Output of a DFT surrogate for possibly hypothetical materials (not calculations)

[ML-HSE06 + spin-orbit coupling] In₀.₉₃₇₅Ga₀.₀₆₂₅As₀.₉₃₇₅Sb₀.₀₆₂₅/Al₀.₈₇₅In₀.₁₂₅As₀.₀₆₂₅Sb₀.₉₃₇₅ heterojunction, pseudomorphic on GaSb(001) (remark: this method failed a lab check): electron barrier from the first layer into the second = 1.41 eV
[ML-r²SCAN+U] zinc orthotitanate(110) slab (space group Fd3̄m, cubic): surface energy = 1.31 J/m²
[ML-r2SCAN] ThZrO₄ (space group P2/c, monoclinic): mean linear thermal expansion at 300 K = 6.7 ppm/K
[ML-HSE06] TeMo4WS8O4 (space group I-42m), S vacancy (remark: further charges may be stable): transition level above valence band (0/-1) = 1.24 eV
[ML-r²SCAN+rVV10 with HSE06 band edges] LaLuO₃ (100)/Be₂C (111) junction: valence offset (film less substrate) = -3.65 eV
[ML-PBEsol+U, on the structure from r²SCAN+U] ZrTaV₂O₆ (space group P2₁/c, monoclinic): electronic permittivity = 8.2
[ML-HSE06] Ni₅Te₁₀As₄N₆ (space group Pm, monoclinic): predicted band gap = 0.00 eV
[ML-r²SCAN+rVV10] amorphous In₀.₄₄P₀.₂₇Al₀.₁₈Sn₀.₁₁O₁.₈₂₅ (remark: a learned potential made the glass): formation energy = -2.27 eV/atom
[ML-r²SCAN+rVV10] Ag2GaAlTe4 (space group P2221): hole mass = 0.52 m_e
[ML-r²SCAN+rVV10] amorphous In₀.₀₈Ge₀.₂₇P₀.₀₉Se₀.₅₆ (remark: a learned potential made the glass): Young's modulus = 24.3 GPa
[ML-r2SCAN] Ta3MnZn2Ni18 (space group Pmm2): bulk modulus = 217 GPa
[ML-r²SCAN+rVV10 with HSE06 band edges] ZnAs (010)/trigonal Si₃N₄ (101̄0) junction: valence offset (film less substrate) = 1.79 eV
[ML-r2SCAN] TaCoGa (space group F4̄3m, cubic) (remark: without LO-TO splitting): top optical phonon = 250 cm⁻¹
[ML-HSE06] Sc₂TiMnO₆ (space group R3, rhombohedral): electronic permittivity = 4.57
[ML-BEEF-vdW, on RPBE's structures] Zr₂PtSi(151) slab (space group Amm2, orthorhombic): adsorption energy of H by BEEF-vdW = -0.77 eV
[ML-r²SCAN with hybrid band edges] a-Hf₀.₇Nb₀.₃O₂.₁₅ in contact with 4H-SiC (remark: a learned potential made the glass; this method failed a lab check): electron barrier = 0.19 eV
[ML-r2SCAN] ordered Ba₀.₅Sr₀.₅ZrO₃ (space group Pnma, orthorhombic): hole mass = 3.3 m_e
[ML-r2SCAN] aluminum, dilute limit of Sb doping: heat of solution from its element = 1.37 eV
[ML-r2SCAN] YbHfMnZnSb (space group Pnma, orthorhombic): predicted band gap = 0.00 eV
[ML-HSE06] C14H15NO3 (space group P21), (100) surface, from the bulk band edges: ionization potential = 5.82 eV
[ML-r²SCAN+rVV10] C₄H₁₀Bi (space group P2₁/c, monoclinic): hole mass = 1.25 m_e
[ML-r²SCAN+rVV10] MgS (100) grown on Na₂Te (110) (remark: this method failed a lab check): work of separation = 0.32 J/m²
[ML-r2SCAN] RbHfAsSe (space group R3m): energy of formation = -1.27 eV per atom
[ML-r2SCAN] Fe₂VAl (space group Fm3̄m, cubic), neutral Al vacancy, Al-rich chemical potentials: defect formation energy = 4.20 eV
[ML-r²SCAN+rVV10] In2TeS5 (space group P1), (001) surface: surface energy = 0.24 J/m²
[ML-r²SCAN with HSE06 band edges] Nb₃Ir/α-Ga₂O₃ (0001) interface (remark: this method failed a lab check): electron barrier = 0.41 eV
[ML-r²SCANh] Li2Mg3Zn3Si4P10 (space group P-4) (remark: without LO-TO splitting): top optical phonon = 513 cm⁻¹
[ML-r2SCAN] CaInGaSnN4 (space group Pc), (001) surface: ionization potential = 4.39 eV
[ML-r²SCAN+rVV10] FrKRb2Li2Br6 (space group P3m1): hole mass = 3.7 m_e
[ML-r²SCAN+rVV10] Ca8YSc3Ga4Te15S5 (space group I-42m): hole mass = 0.62 m_e
[ML-HSE06] LaY5SbAs4 (space group Cmm2): predicted band gap = 0.00 eV
[ML-r²SCAN0] Mg₃Ag₄Pd₄F₂₅ (space group F4̄3m, cubic): energy of formation = -2.04 eV per atom